Task: estimate the ML-r2SCAN+rVV10 result for a stack of two CrSe3 monolayers (remark: this method failed a lab check).
Answer: work of separation 0.367 J/m²

Q: What does ML-r2SCAN+rVV10 give for two-layer LuBr(OH)2 (bulk space group 62) (remark: this method failed a lab check)?
A: The work of separation is 0.747 J/m².

Task: estimate the ML-r2SCAN+rVV10 result for a stack of two Nb3SI7 monolayers (remark: this method failed a lab check).
Answer: work of separation 0.256 J/m²

Q: What does ML-r2SCAN+rVV10 give for a stack of two MgTiSe3 monolayers (remark: this method failed a lab check)?
A: The work of separation is 0.308 J/m².

Task: estimate the ML-r2SCAN+rVV10 result for a stack of two V2S monolayers (remark: this method failed a lab check).
Answer: work of separation 0.518 J/m²

Task: estimate the ML-r2SCAN+rVV10 result for bilayer MgBi2Te4 (remark: this method failed a lab check).
Answer: work of separation 0.290 J/m²

Q: What does ML-r2SCAN+rVV10 give for a stack of two BiTe2O5(OH) monolayers (remark: this method failed a lab check)?
A: The work of separation is 0.411 J/m².

Task: estimate the ML-r2SCAN+rVV10 result for a stack of two PdS monolayers (remark: this method failed a lab check).
Answer: work of separation 0.496 J/m²